Surrogate-model predictions

According to ML-HSE06, arsenic in place of one oxygen atom paired with a Ca_Hf substitution in baddeleyite-type HfO2 (remark: shallow levels aren't counted) has a transition level above valence band (-1/-2) of 3.1 eV.
According to ML-estimated HSE06, Pd on Si's site next to interstitial N in Si-I (remark: shallow levels aren't counted) has a position of the +1/0 level above the VBM of 0.38 eV.